Estimates for ideal, clean interfaces

- Fd-3m LaRu2(110) on Fm-3m TiN(100): ML-predicted r²SCAN+rVV10 work of separation 2.7 J/m²
- ZrRh3 (111)/Li2Te (111): ML-predicted r²SCAN+rVV10 (remark: this method failed a lab check: work of separation) work of separation 1.2 J/m²
- VIr3 (100)/Cu3NbS4 (100): ML-predicted r²SCAN+rVV10 (remark: this method failed a lab check: work of separation) work of separation 2.4 J/m²
- Pb (001) on LaAlO3 (11−20) (rhombohedral perovskite structure): ML-predicted r²SCAN+rVV10 (remark: this method failed a lab check: a work of adhesion's change between two substrates) work of separation 0.5 J/m²
- MoC (11-20)/TaNi2 (112): ML-predicted r²SCAN+rVV10 work of separation 4.5 J/m²
- Ta2AlC (0001)/NbTe4 (111): ML-predicted r²SCAN+rVV10 work of separation 3 J/m²
- Bi3Se4 (0001)/Ni2Ge (100): ML-predicted r²SCAN+rVV10 work of separation 1.3 J/m²
- LaCu2 (10-11)/KLaTe2 (01-12): ML-predicted r²SCAN+rVV10 (remark: this method failed a lab check: work of separation) work of separation 0.8 J/m²
- cubic C (100)/NaNO3 (10-14): ML-predicted r²SCAN+rVV10 work of separation 0.4 J/m²
- Cc Cu2SiSe3(010) on P-43m Cu3NbS4(110): ML-predicted r²SCAN+rVV10 work of separation 0.7 J/m²
- I4/mcm W5Si3(110) on Pm-3m Po(100): ML-predicted r²SCAN+rVV10 work of separation 2 J/m²
- HoHg (110)/HgPo (100): ML-predicted r²SCAN+rVV10 work of separation 1.8 J/m²
- Co2AlSi2 (0001)/Hf5Te4 (110): ML-predicted r²SCAN+rVV10 work of separation 1.5 J/m²
- I4/mcm Mo5Ge3(110) on Fm-3m Mg2Sn(110): ML-predicted r²SCAN+rVV10 (remark: this method failed a lab check: work of separation) work of separation 2 J/m²
- Rb2O (110)/CaO (100): ML-predicted r²SCAN+rVV10 work of separation 0.5 J/m²
- Hf (0001) on NiGe (011) (MnP structure): ML-predicted r²SCAN+rVV10 (remark: this method has passed no lab check, and failed one on pairs that react) work of separation 3.9 J/m²
- CuCrO2 (11-20)/Al5C3N (0001): ML-predicted r²SCAN+rVV10 work of separation 1.7 J/m²
- PtAs2 (100)/SrTiO3 (100): ML-predicted r²SCAN+rVV10 work of separation 0.7 J/m²
- CaTiO3 (010)/Cu2ZnSnS4 (001): ML-predicted r²SCAN+rVV10 work of separation 1.2 J/m²
- monoclinic BiVO4 (110)/AgAlO2 (11-20): ML-predicted r²SCAN+rVV10 work of separation 1.1 J/m²
- TiO (001)/NbAs (001): ML-predicted r²SCAN+rVV10 work of separation 2.9 J/m²
- PdTe2 (0001)/Mg (0001): ML-predicted r²SCAN+rVV10 work of separation 1.2 J/m²
- Ta2AlC (0001)/6H SiC (0001)A: ML-predicted r²SCAN+rVV10 (remark: this method failed a lab check: work of separation) work of separation 5.2 J/m²
- R-3m Bi(01-15) on Pnma NiGe(101): ML-predicted r²SCAN+rVV10 work of separation 1.4 J/m²
- V (111)/Ho (10-11): ML-predicted r²SCAN+rVV10 work of separation 3.3 J/m²
- I41md NbAs(101) on I4/mmm Cs2HgO2(001): ML-predicted r²SCAN+rVV10 (remark: this method failed a lab check: work of separation) work of separation 0.4 J/m²
- Fm-3m ThN(111) on R3c LiNbO3(11-20): ML-predicted r²SCAN+rVV10 (remark: this method failed a lab check: work of separation) work of separation 2.7 J/m²
- AuSn (10-10)/MoSe2 (0001): ML-predicted r²SCAN+rVV10 (remark: this method failed a lab check: work of separation) work of separation 0.5 J/m²
- HfN (100)/MgAg (110): ML-predicted r²SCAN+rVV10 work of separation 1.8 J/m²
- La (111) on MgTiO3 (10−14) (ilmenite structure): ML-predicted r²SCAN+rVV10 (remark: this method failed a lab check: a work of adhesion's change between two substrates) work of separation 1.5 J/m²
- I41md NbAs(001) on P63/mmc Ti2AlC(0001): ML-predicted r²SCAN+rVV10 work of separation 4.3 J/m²
- Imm2 Cu2SnTe3(010) on F-43m BeSe(110): ML-predicted r²SCAN+rVV10 (remark: this method failed a lab check: work of separation) work of separation 0.2 J/m²